Q: What does ML-HSE06 + SOC give for the GaP0.25As0.75/Al0.6875In0.3125P heterojunction, coherently strained to (001)-oriented GaAs (remark: this method failed a lab check)?
A: The conduction-band offset (In0.3125Al0.6875P minus GaAs0.75P0.25) is -0.15 eV.

Task: estimate the ML-HSE06 + SOC result for the AlP0.5As0.5/AlP heterojunction, coherently strained to (001)-oriented GaAs0.0625P0.9375 (remark: this method failed a lab check).
Answer: conduction-band offset (AlP minus AlAs0.5P0.5) -0.06 eV

Task: estimate the ML-HSE06 + SOC result for Al0.875Ga0.125As0.75P0.25/Al0.9375Ga0.0625As on GaAs0.125P0.875(001) (remark: this method failed a lab check).
Answer: conduction-band offset (Al0.9375Ga0.0625As minus Al0.875Ga0.125As0.75P0.25) 0.00 eV

Q: What does ML-HSE06 + SOC give for the Mg0.25Zn0.75Te/AlSb heterojunction, coherently strained to (001)-oriented InAs (remark: this method failed a lab check)?
A: The conduction-band offset (AlSb minus Zn0.75Mg0.25Te) is -0.10 eV.

Q: What does ML-HSE06 + SOC give for AlAs0.9375Sb0.0625/Al0.75Ga0.25As on GaAs0.5625P0.4375(001) (remark: this method failed a lab check)?
A: The conduction-band offset (Al0.75Ga0.25As minus AlAs0.9375Sb0.0625) is 0.18 eV.

Task: estimate the ML-HSE06 + SOC result for In0.3125Ga0.6875As0.25Sb0.75/In0.75Ga0.25P on AlAs0.4375Sb0.5625(001) (remark: this method failed a lab check).
Answer: conduction-band offset (In0.75Ga0.25P minus In0.3125Ga0.6875As0.25Sb0.75) -0.11 eV

Q: What does ML-HSE06 + SOC give for the Ga0.6875In0.3125As/InAs heterojunction, coherently strained to (001)-oriented InP (remark: this method failed a lab check)?
A: The conduction-band offset (InAs minus In0.3125Ga0.6875As) is -0.20 eV.

Q: What does ML-HSE06 + SOC give for the GaP0.4375As0.5625/GaP0.8125As0.1875 heterojunction, coherently strained to (001)-oriented In0.1875Ga0.8125P (remark: this method failed a lab check)?
A: The conduction-band offset (GaAs0.1875P0.8125 minus GaAs0.5625P0.4375) is -0.11 eV.

Q: What does ML-HSE06 + SOC give for the Ga0.875Al0.125As/AlP0.9375As0.0625 heterojunction, coherently strained to (001)-oriented GaP (remark: this method failed a lab check)?
A: The conduction-band offset (AlAs0.0625P0.9375 minus Al0.125Ga0.875As) is -0.56 eV.

Task: estimate the ML-HSE06 + SOC result for the In0.4375Al0.1875Ga0.375As0.625P0.375/In0.0625Al0.5Ga0.4375As heterojunction, coherently strained to (001)-oriented GaAs (remark: this method failed a lab check).
Answer: conduction-band offset (In0.0625Al0.5Ga0.4375As minus In0.4375Al0.1875Ga0.375As0.625P0.375) 0.34 eV

Task: estimate the ML-HSE06 + SOC result for the GaAs/Ga0.8125In0.1875As heterojunction, coherently strained to (001)-oriented GaAs0.0625P0.9375 (remark: this method failed a lab check).
Answer: conduction-band offset (In0.1875Ga0.8125As minus GaAs) -0.22 eV

Task: estimate the ML-HSE06 + SOC result for the Al0.0625Ga0.9375As0.5625Sb0.4375/Zn0.5625Mg0.4375S0.75Te0.25 heterojunction, coherently strained to (001)-oriented In0.25Al0.75As (remark: this method failed a lab check).
Answer: conduction-band offset (Zn0.5625Mg0.4375S0.75Te0.25 minus Al0.0625Ga0.9375As0.5625Sb0.4375) 0.21 eV

Q: What does ML-HSE06 + SOC give for the Ga0.625In0.375As/Ga0.875In0.125Sb heterojunction, coherently strained to (001)-oriented InP (remark: this method failed a lab check)?
A: The conduction-band offset (In0.125Ga0.875Sb minus In0.375Ga0.625As) is 0.74 eV.

Q: What does ML-HSE06 + SOC give for the Mg0.8125Hg0.1875Se/Al0.25Ga0.75As0.625P0.375 heterojunction, coherently strained to (001)-oriented InP (remark: this method failed a lab check)?
A: The conduction-band offset (Al0.25Ga0.75As0.625P0.375 minus Hg0.1875Mg0.8125Se) is 0.17 eV.

Q: What does ML-HSE06 + SOC give for the GaP/CdS heterojunction, coherently strained to (110)-oriented GaAs (remark: this method failed a lab check)?
A: The conduction-band offset (CdS minus GaP) is -0.67 eV.

Q: What does ML-HSE06 + SOC give for the GaAs/Ga0.3125In0.6875Sb heterojunction, coherently strained to (001)-oriented GaAs0.5625P0.4375 (remark: this method failed a lab check)?
A: The conduction-band offset (In0.6875Ga0.3125Sb minus GaAs) is -0.40 eV.

Task: estimate the ML-HSE06 + SOC result for the In0.25Al0.125Ga0.625N/Ga0.875Al0.125N heterojunction, coherently strained to (0001)-oriented GaN (remark: this method failed a lab check).
Answer: conduction-band offset (Al0.125Ga0.875N minus In0.25Al0.125Ga0.625N) 0.66 eV

Task: estimate the ML-HSE06 + SOC result for AlAs0.375P0.625/Al0.3125Ga0.6875As0.125Sb0.875 on InP(001) (remark: this method failed a lab check).
Answer: conduction-band offset (Al0.3125Ga0.6875As0.125Sb0.875 minus AlAs0.375P0.625) 0.64 eV

Task: estimate the ML-HSE06 + SOC result for the MgSe0.0625S0.9375/In0.4375Al0.5Ga0.0625As heterojunction, coherently strained to (001)-oriented InP (remark: this method failed a lab check).
Answer: conduction-band offset (In0.4375Al0.5Ga0.0625As minus MgS0.9375Se0.0625) -0.58 eV

Task: estimate the ML-HSE06 + SOC result for the GaP/AlAs heterojunction, coherently strained to (001)-oriented GaAs0.4375P0.5625 (remark: this method failed a lab check).
Answer: conduction-band offset (AlAs minus GaP) -0.24 eV

Q: What does ML-HSE06 + SOC give for the In0.625Ga0.375As0.125P0.875/Al0.4375Ga0.5625As0.5625Sb0.4375 heterojunction, coherently strained to (001)-oriented CdTe (remark: this method failed a lab check)?
A: The conduction-band offset (Al0.4375Ga0.5625As0.5625Sb0.4375 minus In0.625Ga0.375As0.125P0.875) is 0.45 eV.

Q: What does ML-HSE06 + SOC give for the Zn0.375Hg0.625S/Zn0.625Cd0.375S0.8125Se0.1875 heterojunction, coherently strained to (110)-oriented Ge (remark: this method failed a lab check)?
A: The conduction-band offset (Zn0.625Cd0.375S0.8125Se0.1875 minus Hg0.625Zn0.375S) is 0.90 eV.

Q: What does ML-HSE06 + SOC give for Al0.1875Ga0.8125P/AlP on AlAs0.875Sb0.125(001) (remark: this method failed a lab check)?
A: The conduction-band offset (AlP minus Al0.1875Ga0.8125P) is -0.23 eV.

Q: What does ML-HSE06 + SOC give for the ZnSe0.5625S0.4375/Al0.5In0.5P heterojunction, coherently strained to (001)-oriented ZnSe (remark: this method failed a lab check)?
A: The conduction-band offset (In0.5Al0.5P minus ZnS0.4375Se0.5625) is 0.03 eV.